# ML estimates for possibly hypothetical materials (not first-principles results)

Crystal, Symmetry, System, Theory, Diffusion barrier [eV]
NiSi2O5, P-1, "nickel diffusion via vacancies, ion charge: 2, path: the easiest", ML-r2SCAN on a learned potential's paths, 1.72
TiVN2, P4/mmm, "nitrogen diffusion via vacancies, path: the easiest", ML-r2SCAN on a learned potential's paths, 2.80
Zr3Nb3Bi2P4, I4mm, "Zr migration by the vacancy mechanism, path: the easiest", ML-r2SCAN on a learned potential's paths, 2.56
Na4Li7CuP4, P-43m, "migration of the copper interstitial, ion charge: 3, path: the easiest", ML-HSE06 on a learned potential's paths, 0.29